Predictions of a model fitted to DFT for materials that may not exist (not first-principles results)

ML-r2SCANh gives RaCaTi2O6 (P4/mmm) an estimated band gap of 3.07 eV.